Learned estimates of DFT results for known or invented materials.

When amorphous Mo48Ti17Al20Nb15 is calculated with ML-DFT-r2SCAN (remark: a learned potential made the glass; the modulus is about 15% above a fully relaxed glass's), the Young's modulus is 142 GPa.
When amorphous Fe61Co21Zr14B4 (at.%) is calculated with ML-DFT-r2SCAN (remark: a learned potential made the glass; the modulus is about 15% above a fully relaxed glass's), the Young's modulus is 132 GPa.
We ran ML-r2SCAN+rVV10 on a-Si–La–O–N (30.5 at.% Si, 11.3 at.% La, 19.2 at.% O and 39 at.% N) (remark: a learned potential made the glass) and found that its Young's modulus is 136 GPa.
We ran ML-r2SCAN+rVV10 on a-Hf–Lu–O–N (27.9 at.% Hf, 12.5 at.% Lu, 29.8 at.% O and 29.8 at.% N) (remark: a learned potential made the glass) and found that its Young's modulus is 149 GPa.
We ran ML-r2SCAN+rVV10 on amorphous Hf72Al28 oxynitride with 33% N (remark: a learned potential made the glass) and found that its Young's modulus is 165 GPa.
We ran ML-r2SCAN+rVV10 on a-Zr28.5La3.7Hf1.7O66 (remark: a learned potential made the glass) and found that its Young's modulus is 132 GPa.
When a-Si26.3Hf7O66.7 is calculated with ML-r2SCAN+rVV10 (remark: a learned potential made the glass), the Young's modulus is 70 GPa.
When amorphous Ga9Se80Hf11 is calculated with ML-r2SCAN+rVV10 (remark: a learned potential made the glass), the Young's modulus is 20.4 GPa.
We ran ML-r2SCAN+rVV10 on a-Si24.1K11.4Zn5.3O59.2 (remark: a learned potential made the glass) and found that its Young's modulus is 41.5 GPa.
When amorphous Ga48Mg39W13 oxide is calculated with ML-r2SCAN+rVV10 (remark: a learned potential made the glass), the Young's modulus is 97 GPa.
We ran ML-r2SCAN+rVV10 on a-SbS (atomic ratio Sb:S = 59:41) (remark: a learned potential made the glass) and found that its Young's modulus is 24.5 GPa.
We ran ML-r2SCAN+rVV10 on a-SiC1.093N0.233 (3.434 g/cc) (remark: a learned potential made the glass) and found that its Young's modulus is 392 GPa.